Q: What does ML-r2SCAN+rVV10 give for La₆SnSb₃As₂ [R3m]?
A: The predicted bandgap energy is 0.0 eV.

Q: What does ML-r2SCAN+rVV10 with HSE06 band edges give for cubic ScAl₃(100)/orthorhombic BaSiN₂(010) (remark: this method failed a lab check)?
A: The n-type Schottky barrier is 3.5 eV.

Task: estimate the ML-r2SCAN+rVV10 result for orthorhombic SrIn₂O₄(100) grown on hexagonal Mg(0001) (remark: this method failed a lab check).
Answer: separation work 2.4 J m-2

Q: What does ML-r2SCAN with HSE06 band edges give for Co incorporated on the In sublattice in SrIn₂O₄ [Pnma] (at the chemical potential limit most favorable to the defect) (remark: further charges may be stable)?
A: The formation energy with the Fermi level at midgap is 0.9 eV.

Task: estimate the ML-RPBE result for a (1 0 0)-oriented AgHf₅Se₄ surface [I4/mmm].
Answer: H adsorption energy (RPBE) -0.4 eV

Task: estimate the ML-HSE06 result for Zr incorporated on the Y sublattice in CaYCuTeSe₂ [Cmcm] (remark: further charges may be stable).
Answer: (+1/0) charge transition level above the VBM 1.0 eV

Task: estimate the ML-r²SCAN result for the (100) surface of Hf2ZrV8Mo4O3 [I4mm].
Answer: WF 3.9 eV

Task: estimate the ML-r²SCAN result for the (121) surface of Zr8AlGa4Co2Ru6 [Pnma].
Answer: E_ads of OOH (r2SCAN) 1.6 eV

Q: What does ML-r2SCAN+U give for a (0 1 0)-oriented NiCuF₄ surface [Cm]?
A: The ionization potential (IP) is 7.6 eV.

Q: What does ML-r²SCAN give for the (100) surface of Er2LuTi3GaC6 [Pmm2]?
A: The WF is 3.7 eV.

Q: What does ML-r2SCAN with HSE06 band edges give for the H-terminated diamond(111)/HfMo₂ interface (remark: this method failed a lab check)?
A: The n-type Schottky barrier is 4.2 eV.

Task: estimate the ML-r²SCAN result for a (1 0 2̄)-oriented ZrTi₃V₈Hg₄C₈ surface [C2].
Answer: surface energy 1.8 J m-2